The numbers that follow are not calculations or measurements: all are machine-learned estimates of what the specified method would give. Some random noise has been added.

The predicted defect-defect binding energy for Ge containing Si substituting for Ge and the Br-on-Ge substitution as nearest neighbours (remark: all defects neutral), using ML-predicted HSE06, is 0.29 eV.
Next is the 1NN complex of F occupying one Ge site with the Ni_Ge substitutional defect in Ge (Fd-3m), where ML-predicted HSE06 puts the pair stabilization energy (energy saved by combining two neutral defects into a neutral complex) at about 0.9 eV.
Q: What is the ML-predicted HSE06 attachment energy (one extra neutral interstitial joining a neutral cluster, positive if bound) for Ge containing one Hf atom in an interstitial position attached to the vacancy-centred Se4V cluster? A: about 2.2 eV.
Based on ML-predicted HSE06, the neutral binding energy (referenced to the two isolated neutral defects, positive if pairing is favoured) for one Al atom in place of a host Si atom in the first coordination shell of Na at an interstitial site in Si is estimated at 1.49 eV.
The pair stabilization energy (energy saved by combining two neutral defects into a neutral complex) for Au occupying one Ge site in the first coordination shell of substitutional In in germanium, according to ML-predicted HSE06, is about 0.7 eV.
This section concerns Mn at a site normally held by Si with an extra Cl atom between lattice sites as its nearest neighbour in silicon, whose neutral binding energy (referenced to the two isolated neutral defects, positive if pairing is favoured) in ML-predicted HSE06 is 0.6 eV.
The total vacancy-dopant binding energy obtained with ML-predicted HSE06 for a vacant site bordered by two S and one Te in substitutional positions in Si (Fd-3m) (remark: all defects neutral) is about 8.2 eV.
ML-predicted HSE06 puts the binding energy (cost of moving the two defects far apart, all species neutral) for the 1NN complex of interstitial Ti with one In atom in place of a host Ge atom in germanium at 1.3 eV.
The entry for the O-on-Ge substitution and a single Ga atom replacing Ge on neighbouring sites in germanium (remark: all defects neutral) records the ML-predicted HSE06 defect-pair binding energy as 1.1 eV.
The predicted interstitial binding energy (relative to the existing neutral cluster and a distant neutral interstitial, positive if bound) for the defect in Ge (Fd-3m) made by adding an interstitial vanadium atom to a vacancy decorated with three S on adjacent substitutional sites, using ML-predicted HSE06, is 2.9 eV.
Checked the ML-predicted HSE06 defect-defect binding energy for the first-neighbour pair formed by La on the Si sublattice and a single Cr interstitial in SiGe, ordered as zinc blende (the real alloy is random) (remark: all defects neutral) and got 1.8 eV.
The predicted pair binding strength (energy by which the neutral pair lies below its separate neutral constituents) for Cd at a site normally held by Ge with Br substituting for Si as its nearest neighbour in SiGe (F-43m), using ML-predicted HSE06, is 2.5 eV.
ML-predicted HSE06 complex binding energy (sum of the two neutral formation energies minus that of the neutral pair) for Sn at a site normally held by Ge in the first coordination shell of a single Ta atom replacing Ge in SiGe, ordered as zinc blende (the real alloy is random): 0.1 eV.
